# Learned estimates of DFT results (not first-principles results)

## amorphous Sb33As28Hf39
ML-r2SCAN+rVV10 results
remark: a learned potential made the glass
density: 9.31 g/cm³

## amorphous 23.6Al₂O₃-33.3MgO-15.3B₂O₃-27.8SiO₂ (mol%)
ML-r2SCAN+rVV10 results
remark: a learned potential made the glass
density: 2.66 g/cm³

## amorphous Sb₁₁Hf₄₇S₄₂
ML-r2SCAN+rVV10 results
remark: a learned potential made the glass
density: 9.59 g/cm³

## amorphous La78Zn22 oxide
ML-r2SCAN+rVV10 results
remark: a learned potential made the glass
density: 6.16 g/cm³

## amorphous Ge6Se87Te7
ML-r2SCAN+rVV10 results
remark: a learned potential made the glass
density: 4.32 g/cm³

## amorphous Mo₆₃P₂₁B₁₃Si₃
ML-r2SCAN results
remark: a learned potential made the glass
density: 8.25 g/cm³

## amorphous In55Si29Bi16 oxide
ML-r2SCAN+rVV10 results
remark: a learned potential made the glass
density: 5.98 g/cm³

## amorphous 77.3ZnO-15.5SiO₂-3.1Al₂O₃-4.1TiO₂ (mol%)
ML-r2SCAN+rVV10 results
remark: a learned potential made the glass
density: 4.73 g/cm³

## amorphous TaO₁.₃₂₉N₀.₇₈₁
ML-r2SCAN+rVV10 results
remark: a learned potential made the glass
density: 8.69 g/cm³

## amorphous Hf71Zr19Si10 oxynitride with 26% N
ML-r2SCAN+rVV10 results
remark: a learned potential made the glass
density: 8.37 g/cm³

## amorphous Ti87Si9W4 oxide
ML-r2SCAN+rVV10 results
remark: a learned potential made the glass
density: 3.90 g/cm³

## amorphous Ni61Nb29Si10
ML-r2SCAN results
remark: a learned potential made the glass
density: 8.48 g/cm³